Estimated by a model fitted to DFT

Fm-3m InTe(100) on Pmmn TaNi3(010) by surrogate r2SCAN+rVV10 => work of interfacial separation 2.8 J m⁻²